Machine-learning estimates for possibly hypothetical materials

ML-r2SCAN run on Th3PN3 (R-3) finished: optical permittivity ε_opt = 8.8
ML-r2SCAN+U and HSE06 run on Bi2MnO6Zn (P21/c) finished: optical permittivity ε_opt = 6.89
ML-r2SCAN+U and HSE06 run on Cl24F6In6Mn4Sr (P212121) finished: optical permittivity ε_opt = 2.99
ML-HSE06 run on Mn(H2PO4)2·2H2O (P21/c) finished: optical permittivity ε_opt = 2.38
ML-r2SCAN+rVV10 and HSE06 run on AlCsMnSe3 (P31) finished: optical permittivity ε_opt = 4.44
ML-r2SCAN and r2SCAN+rVV10 run on ordered Sr2.5Ca2.5GeS6 (C2/m) finished: optical permittivity ε_opt = 5.25
ML-r2SCAN run on Ba2InLaO5 (Pnma) finished: optical permittivity ε_opt = 4.10
ML-r2SCAN and HSE06 run on GdO11P2SbSi (Pbcm) finished: optical permittivity ε_opt = 2.90
ML-r2SCAN and r2SCAN+rVV10 run on Sr9Bi2Te6 (Cmc21) finished: optical permittivity ε_opt = 6.53
ML-HSE06 run on Cu5O9PtTe (Amm2) finished: optical permittivity ε_opt = 5.22
ML-r2SCAN run on La5Li3O15W2 (Ia-3d) finished: optical permittivity ε_opt = 4.39
ML-r2SCAN run on Ca3Mg4VAsRh6O21 (I-4) finished: r2SCAN high-frequency relative permittivity = 6.10
ML-r2SCAN run on Ga4O7Sr (C2/c) finished: optical permittivity ε_opt = 3.12
ML-r2SCAN run on Na5P3Sn (P21/c) finished: r2SCAN high-frequency relative permittivity = 6.79
ML-r2SCAN run on Ba2O21Ta6Te2 (C2/m) finished: optical permittivity ε_opt = 4.49
ML-HSE06 run on AlSe5Sr2Y (Cmc21) finished: optical permittivity ε_opt = 5.49